These calculated values have been blurred a little, so none is exact.

The grain boundary segregation energy for the lowest-energy site obtained with approximate r2SCAN for Tc dissolved in Al at 450 K is about -0.65 eV.
The grain boundary segregation energy for the lowest-energy site that approximate r2SCAN assigns to Co dissolved in Ni at 400 K is 0.24 eV.
Q: What is the approximate r2SCAN grain boundary segregation energy for the lowest-energy site for Sn dissolved in Ag at 500 K? A: -0.17 eV.
Checked the approximate r2SCAN grain boundary segregation energy for the lowest-energy site for Ca dissolved in Ta at 900 K and got -1.4 eV.
Next is Pd dissolved in Ru at 500 K, where approximate r2SCAN puts the grain boundary segregation energy for the lowest-energy site at -0.81 eV.
Evaluating the grain boundary segregation energy for the lowest-energy site for Ir in Au at 700 K with approximate r2SCAN gives about 0.1 eV.
In the case of I dissolved in Pt at 450 K, the grain boundary segregation energy for the lowest-energy site from approximate r2SCAN is -1.25 eV.
For the grain boundary segregation energy for the lowest-energy site for Re dissolved in Ti at 750 K, the approximate r2SCAN value is about -0.85 eV.
